# A fitted model's guesses for known or invented materials (not first-principles results)

ML-r2SCAN meta-GGA run on monoclinic HfSnO3 (210) surface in P21/c finished: E_surf = 0.68 J m⁻²
ML-r²SCAN+rVV10 run on Y (0001)/monolayer HfSe2 junction finished: energy per unit area to separate the interface into unrelaxed slabs = 2.13 J m⁻²
an ML model of the study of adsorption in HSE06 (starting from r²SCAN's structures) run on tetragonal LaRh2B2C (001) surface in I4/mmm finished: H adsorption energy (HSE06) = -0.63 eV
ML-HSE06 hybrid DFT run on SiAlSrOxNy glass (Si:Al:Sr = 69:17:14, O:N = 82:18) (remark: a learned potential made the glass) finished: predicted electronic band gap taking tail states into account = 4.69 eV
ML-r2SCAN meta-GGA run on hexagonal BaCa3Rh (20-21) surface in P63/mmc finished: E_surf = 0.47 J m⁻²
ML-r2SCAN meta-GGA run on Zr5MgPd4 in P4/mmm finished: bulk modulus K = 122 GPa
ML-r2SCAN meta-GGA run on cubic OWBi2 (211) surface in Fm-3m finished: electron work function = 4.02 eV
ML-r2SCAN meta-GGA run on CuRh on amorphous HfO2 (remark: a learned potential made the glass) finished: work per unit area to separate the interface without relaxation = 1.58 J m⁻²
ML-r²SCAN with HSE06's shift run on Ta0.58Hf0.35Al0.07O2.255 glass (remark: a learned potential made the glass; this method failed a lab check) finished: predicted Tauc gap energy ET = 4.81 eV
ML-r2SCAN meta-GGA run on SrIr2Sb2 in P4/nmm finished: intraband plasma frequency = 3.83 eV
ML-r2SCAN meta-GGA run on K3HSe2O8 in C2/c finished: mean linear CTE at 300 K = 27.5 ppm/°C
ML-r2SCAN meta-GGA run on rhombohedral Zn3ScGaO6 in R3m finished: high-frequency dielectric constant = 4.09